Task: estimate the ML-r2SCAN+rVV10 result for amorphous Zn57In19W15Zr9 oxide (remark: a learned potential made the glass).
Answer: Young's modulus 88 GPa

Q: What does ML-DFT (r2SCAN) give for zirconium copper molybdenum oxide (Zr₂Cu₂Mo₇O₂₂) (P3m1, trigonal)?
A: The hole mass is 9.1 m_e.

Task: estimate the ML-r2SCAN with HSE06 band edges result for interstitial O in CaMg2CdO4 (Pna21) (remark: further charges may be stable).
Answer: transition level above valence band (+1/0) 0.79 eV

Q: What does ML-HSE06 + SOC give for the Ge₀.₄₆₈₇₅Si₀.₅₃₁₂₅/Ge₀.₁₅₆₂₅Si₀.₈₄₃₇₅ heterojunction on a (001) Si₀.₂₅Ge₀.₇₅ substrate (remark: this method failed a lab check)?
A: The hole barrier from the first layer into the second is 0.15 eV.

Q: What does ML-r2SCAN+U give for barium zinc vanadium oxide (BaZn₂V₂O₈) (R3̄, rhombohedral)?
A: The shear modulus is 39.7 GPa.

Q: What does ML-r2SCAN+U give for Ca2SnPbO6 (P21/c)?
A: The bulk modulus is 148 GPa.

Q: What does ML-DFT (r2SCAN) give for a (001) slab of cesium barium tantalum oxide (CsBaTaO₄) (P4/nmm, tetragonal)?
A: The ionization energy is 3.27 eV.

Q: What does ML-DFT (r2SCAN) give for La2CuThO6 (P-1)?
A: The bulk modulus is 130 GPa.

Q: What does ML-DFT (PBEsol) give for AuC₃MoRuSc₂Zr (P4/mmm, tetragonal)?
A: The shear modulus is 107 GPa.

Q: What does ML-r2SCAN+rVV10 with HSE06 band edges give for a Be(0001)/La₂SiO₅(1̄01) (X1 oxyorthosilicate structure) stack?
A: The electron barrier is 3.12 eV.

Task: estimate the ML-r2SCAN with HSE06's shift result for amorphous Ge12Te62S26 (remark: a learned potential made the glass; this method failed a lab check).
Answer: estimated Tauc gap 0.70 eV

Q: What does ML-r2SCAN+rVV10 give for P4/nmm PaAs2(001) on P4/nmm SnO(001) (remark: this method failed a lab check)?
A: The work of separation is 0.49 J/m².

Q: What does ML-r2SCAN+rVV10 with HSE06 band edges give for the NbN(100)–ML WSi₂N₄ interface (remark: this method failed a lab check)?
A: The electron barrier is 0.07 eV.

Task: estimate the ML-HSE06 + SOC result for the Al₀.₆₂₅Ga₀.₃₇₅As₀.₁₈₇₅Sb₀.₈₁₂₅/Ga₀.₇₅Al₀.₂₅Sb heterojunction on a (001) In₀.₂₅Al₀.₇₅Sb substrate (remark: this method failed a lab check).
Answer: electron barrier from the first layer into the second -0.18 eV

Q: What does ML-r2SCAN+rVV10 with HSE06 band edges give for monolayer HfS2 on TaC(100) (remark: this method failed a lab check)?
A: The electron barrier is 0.25 eV.

Task: estimate the ML-DFT (r2SCAN) result for AsFO₄V (P2/c, monoclinic).
Answer: hole mass 14.9 m_e

Task: estimate the ML-r2SCAN+rVV10 result for the Pt₃Sn(111)–ML MoTe₂ interface.
Answer: unrelaxed work of separation 1.14 J/m²

Task: estimate the ML-r2SCAN with HSE06 band edges result for an In-for-Hf substitution in HfO₂ (hafnia) (P2₁/c, monoclinic) (remark: further charges may be stable).
Answer: transition level above valence band (0/-1) 0.74 eV

Task: estimate the ML-DFT (r2SCAN) result for a dilute Sb dopant in Hf (hafnium) (P6₃/mmc, hexagonal).
Answer: heat of solution from its element -0.86 eV

Task: estimate the ML-r2SCAN+rVV10 with HSE06 band edges result for the TiS₃(001)/InGaSb₂(100) [zincblende (110)] heterojunction.
Answer: valence offset (film less substrate) -0.93 eV

Q: What does ML-DFT (r2SCAN) give for magnesium gallium telluride (MgGa₃₅Te₃₆) (Cm, monoclinic)?
A: The shear modulus is 14.4 GPa.

Q: What does ML-r2SCAN+rVV10 give for a neutral Se vacancy in Cu3Se (I-43d) (Se-rich)?
A: The formation energy is 1.85 eV.

Task: estimate the ML-r2SCAN+U and PBEsol+U result for erbium rhodium scandium oxide (ErRh₃Sc₄O₁₂) (Im3̄, cubic).
Answer: static dielectric constant 28.1

Q: What does ML-DFT (r2SCAN) give for W₅₁Si₄₉ glass (at.%) (remark: a learned potential made the glass; the modulus is about 15% above a fully relaxed glass's)?
A: The Young's modulus is 214 GPa.

Task: estimate the ML-r2SCAN+rVV10 with HSE06 band edges result for a Mg-for-B substitution in AgBSe₄Zn₂ (I4̄2m, tetragonal) (remark: further charges may be stable).
Answer: transition level above valence band (0/-1) 0.13 eV

Task: estimate the ML-r2SCAN+rVV10 result for 2L-Cr₃Se₄ (remark: this method failed a lab check).
Answer: work of separation 0.368 J/m²

Q: What does ML-r2SCAN+rVV10 with HSE06 band edges give for CaO(100) with a HfSi(001) overlayer (remark: this method failed a lab check)?
A: The electron barrier is 1.58 eV.

Q: What does ML-r2SCAN+rVV10 give for 2L-InNbS₄ (remark: this method failed a lab check)?
A: The work of separation is 0.291 J/m².

Task: estimate the ML-r2SCAN+rVV10 with HSE06 band edges result for Pnma PtSi(100) on Fm-3m KCl(100) (remark: this method failed a lab check).
Answer: electron barrier 2.99 eV

Task: estimate the ML-DFT (r2SCAN) result for ZrPt₉Au₂ intermetallic (P4/mmm, tetragonal).
Answer: plasma frequency 4.52 eV

Q: What does ML-DFT (r2SCAN) give for Co/Y site exchange in YTi₂Co₂ intermetallic (I4/mmm, tetragonal) (charge: 0)?
A: The energy to exchange two nearby atoms is 4.54 eV.

Task: estimate the ML-r2SCAN+rVV10 result for Hf₀.₇₄Al₀.₂₂Zr₀.₀₄O₁.₇₂N₀.₁₁ glass (remark: a learned potential made the glass).
Answer: Young's modulus 156 GPa